Surrogate-model predictions for known or invented materials.

formula  symmetry  case  method  remark  result
ordered GeSe1.5Te0.5  Cm  -  ML-hybrid DFT (HSE06)  -  estimated energy gap 1.31 eV
CSbO3N  Pca2_1  -  ML-hybrid DFT (HSE06)  -  static dielectric constant ε0 13.4
ordered Sn0.125Ge0.875Te  R3m  point defect Sb_{Te}, at the chemical potential limit most favorable to the defect  ML-r2SCAN+rVV10 with HSE06 band edges  further charges may be stable  formation energy ΔEf with the Fermi level at the center of the bandgap 0.21 eV
Cd0.5Zn0.5S/ZnSe, coherently strained to (110)-oriented Zn0.625Cd0.375S0.125Se0.875  -  -  ML-HSE06 + spin-orbit coupling  this method failed a lab check  valence band offset ΔEv (positive if lower in ZnSe) -0.56 eV
Nb2YS10  Cmc21  Bi on S's site  ML-r2SCAN+rVV10 with HSE06 band edges  further charges may be stable  (1-/0) level relative to the valence band maximum 0.89 eV
(110)-oriented MgRb3H5 surface  I4/mcm  -  ML-DFT (r2SCAN)  -  surface energy per unit area 0.27 J/m2
TaPd2/InAs(100) Schottky contact  -  -  ML-DFT (r2SCAN)  -  interface energy per unit area 0.64 J/m2
CaZn2P2(0001) (P-3m1)/ZnWO4(010) (P2/c)  -  -  ML-r2SCAN+rVV10  this method failed a lab check  interface separation energy 0.67 J/m2
PtCoO2(0001) (R-3m) on As2S3(101) (Pnma)  -  -  ML-r2SCAN+rVV10 with HSE06 band edges  this method failed a lab check  Schottky barrier height for electrons 1.28 eV
Ho3CrFe2O9  P-1  -  ML-r2SCANh  without LO-TO splitting  ω_max(Γ) 694 cm-1
Mg5CuO12  C2/m  -  ML-r2SCAN+U+rVV10  -  mh* 5.1 m₀
crystalline Ti3HfC4 on top of a-HfSiO4, with 2 interfacial O atoms per nm²  -  -  ML-DFT (r2SCAN)  a learned potential made the glass  unrelaxed Wad 2.66 J/m2